Estimated by a model fitted to DFT

With surrogate r2SCAN+rVV10, we obtain for a Rh(111)/SrO(110) stack (remark: this method failed a lab check: a work of adhesion's change between two substrates) an interfacial work of separation of 1.55 J m⁻².
With surrogate r2SCAN+rVV10, we obtain for cubic TiRu(100)/hexagonal BN(0001) (remark: this method failed a lab check: work of separation) an interfacial work of separation of 1.32 J m⁻².
Calculations on Fm-3m TiC(100) on P6/mmm AlB2(0001) with surrogate r2SCAN+rVV10 yield an interfacial work of separation of 2.48 J m⁻².
With surrogate r2SCAN+rVV10, we obtain for cubic KF(100)/rhombohedral MgTiO₃(011̄2) an interfacial work of separation of 1.18 J m⁻².